Estimated by a model fitted to DFT

- ferroelectric orthorhombic hafnia, complex of Hf-site Si and a Na interstitial: surrogate HSE06 (remark: shallow levels aren't counted) ε(+/-) − E$_v$ 4.87 eV